Q: What does ML-r2SCAN give for tetragonal Ag2 Ca1 Pd4 (P42/mnm)?
A: The stiffness matrix element C13 is 89 GPa.

Task: estimate the ML-r2SCAN result for trigonal Co1 S6 Ti3 (P-31c).
Answer: stiffness matrix element C13 32 GPa